Rough figures, taken from calculations and perturbed at random

approximate HSE06 run on o-HfO2 (No. 29), complex formed by substitutional Ta on the Hf site and substitutional C on the O site finished: E_bind (neutral defects, isolated defects minus complex) = 2.5 eV